Estimates, from a fitted model

Table. ML-estimated highest zone-centre phonon frequency [cm⁻¹].
TmSbO$_{4}$: 781
Ho$_{2}$MgCr$_{2}$O$_{7}$: 714
Ho2SbS2 [I4/mmm]: 314
PrInMn$_{0.1}$Pd$_{0.9}$: 182
Mg$_{0.994}$Cr$_{1.77}$Al$_{0.003}$O$_{4.231}$: 712
Li2Mo2CuO8: 928
CaIr$_{0.11}$Pt$_{0.89}$O$_{3}$: 661
Cs2PrTe2Cl7: 301